## CuInO5As (space group Pnma), (012) slab
ML-r2SCAN+U+rVV10 results
surface energy: 1.1 J/m²

## HfCu2Ge (space group P6_3/mmc), (10-12) slab
ML-r²SCAN results
surface energy: 1.6 J/m²

## TiAlC2 (space group P4/mmm), (110) slab
ML-r²SCAN results
surface energy: 1.2 J/m²

## SnGaHf3 (space group Cmcm), (011) slab
ML-r²SCAN results
surface energy: 1.8 J/m²

## Th6Ag3Ge11W9 (space group P-3m1), (10-10) slab
ML-r²SCAN results
surface energy: 1.6 J/m²

## Ag2Ti (space group I4/mmm), (001) slab
ML-r²SCAN results
surface energy: 1.2 J/m²

## PtCo2Rh8 (space group C2/m), (50-1) slab
ML-r²SCAN results
surface energy: 2.3 J/m²

## Al5Fe8Re2Ta5 (space group I4/m), (130) slab
ML-r²SCAN results
surface energy: 3.2 J/m²